CuAt2O6 in Pma2 was studied in ML-r²SCAN (remark: without LO-TO splitting), where its top zone-centre optical mode equals 725 1/cm.

NaSrBO3 in #14 was studied in ML-r²SCAN (remark: without LO-TO splitting), where its top zone-centre optical mode equals 1297 1/cm.

CaDyFe2Co2 in Pmc21 was studied in ML-r²SCAN (remark: without LO-TO splitting), where its top zone-centre optical mode equals 292 1/cm.

Within ML-r²SCAN, SrLi2SnS4 in #23 (remark: without LO-TO splitting) is found to have a top zone-centre optical mode of 391 1/cm.

Within ML-r²SCAN+rVV10, rock-salt TmBi (remark: without LO-TO splitting) is found to have a top zone-centre optical mode of 117 1/cm.

Ba2MgF6 in #4 was studied in ML-r²SCAN (remark: without LO-TO splitting), where its top zone-centre optical mode equals 505 1/cm.

BaHoAgTe2Se in #2 was studied in ML-r²SCAN+rVV10 (remark: without LO-TO splitting), where its top zone-centre optical mode equals 164 1/cm.

Within ML-r²SCAN+rVV10, DyBiSe3 in #160 (remark: without LO-TO splitting) is found to have a top zone-centre optical mode of 191 1/cm.

Within ML-r²SCAN+U, GeTeO3·2H2O in #14 (remark: without LO-TO splitting) is found to have a top zone-centre optical mode of 3436 1/cm.

C16H22N8O in C2 was studied in ML-r²SCAN (remark: without LO-TO splitting), where its top zone-centre optical mode equals 3353 1/cm.

Within ML-r²SCAN, BaZr8Nb4C12O2 in #81 (remark: without LO-TO splitting) is found to have a top zone-centre optical mode of 743 1/cm.

Within ML-r²SCAN+rVV10, KOs2(PO4)2(OH)·4H2O in Pba2 (remark: without LO-TO splitting) is found to have a top zone-centre optical mode of 3581 1/cm.

CsY5S8 in #12 was studied in ML-r²SCAN (remark: without LO-TO splitting), where its top zone-centre optical mode equals 339 1/cm.

Within ML-r²SCAN, Ca2MgHfS5 in #9 (remark: without LO-TO splitting) is found to have a top zone-centre optical mode of 393 1/cm.

Within ML-r²SCAN+rVV10, SbCoTe3 in P-31m (remark: without LO-TO splitting) is found to have a top zone-centre optical mode of 225 1/cm.

Cd4BeO5 in I212121 was studied in ML-r²SCAN (remark: without LO-TO splitting), where its top zone-centre optical mode equals 698 1/cm.

Within ML-r²SCAN, ordered K0.5Na0.5H2SNO3 in #57 (remark: without LO-TO splitting) is found to have a top zone-centre optical mode of 3507 1/cm.

Within ML-r²SCANh, InAl2As3 in Cmc21 (remark: without LO-TO splitting) is found to have a top zone-centre optical mode of 368 1/cm.

Tl2Ca2O5 in #12 was studied in ML-r²SCAN (remark: without LO-TO splitting), where its top zone-centre optical mode equals 543 1/cm.

Within ML-r²SCAN+rVV10, GeO in Pbcm (remark: without LO-TO splitting) is found to have a top zone-centre optical mode of 633 1/cm.

Na3Ga2Ni2AgF16 in #51 was studied in ML-r²SCAN+U (remark: without LO-TO splitting), where its top zone-centre optical mode equals 604 1/cm.

BaVO2(AsO4) in P21/c was studied in ML-r²SCAN (remark: without LO-TO splitting), where its top zone-centre optical mode equals 971 1/cm.

Y2CuTiS5 in Cmc21 was studied in ML-r²SCAN+rVV10 (remark: without LO-TO splitting), where its top zone-centre optical mode equals 377 1/cm.

La6SeO12 in #148 was studied in ML-r²SCAN (remark: without LO-TO splitting), where its top zone-centre optical mode equals 642 1/cm.

NdS2 in Pnma was studied in ML-r²SCAN (remark: without LO-TO splitting), where its top zone-centre optical mode equals 420 1/cm.

Within ML-r²SCAN+U, BaPbCr2O5 in #4 (remark: without LO-TO splitting) is found to have a top zone-centre optical mode of 725 1/cm.

Ra3(PO4)2 in P-3 was studied in ML-r²SCAN (remark: without LO-TO splitting), where its top zone-centre optical mode equals 1074 1/cm.

Within ML-r²SCAN, RuO in #164 (remark: without LO-TO splitting) is found to have a top zone-centre optical mode of 563 1/cm.

ordered Mg0.75Zn0.25O in #8 was studied in ML-r²SCAN+rVV10 (remark: without LO-TO splitting), where its top zone-centre optical mode equals 593 1/cm.

Within ML-r²SCAN+U, SrZn2Fe3Si6O18 in #10 (remark: without LO-TO splitting) is found to have a top zone-centre optical mode of 1135 1/cm.

Within ML-r²SCAN+rVV10, NbO2Cl2·H2O in #31 (remark: without LO-TO splitting) is found to have a top zone-centre optical mode of 3693 1/cm.

AgBe3AlO5 in #166 was studied in ML-r²SCAN (remark: without LO-TO splitting), where its top zone-centre optical mode equals 945 1/cm.